# Output of a DFT surrogate for materials that may not exist

ML-r²SCAN run on Hf5Nb4C6 [C2/m], (311) surface finished: WF = 3.7 eV
ML-HSE run on monoclinic CoHgSiPS2 [C2/m] finished: estimated band gap Eg = 1.1 eV
ML-r²SCAN run on monoclinic Th16CoSi31 [C2] finished: B0 = 104 GPa
ML-r2SCAN+rVV10 with HSE06 band edges run on rhombohedral gallium(II) sulfide [R-3m], chlorine on the sulfur site (ClS), defect formation energy minimized over growth conditions (remark: further charges may be stable) finished: energy of defect formation with the Fermi level at the gap centre = 1.1 eV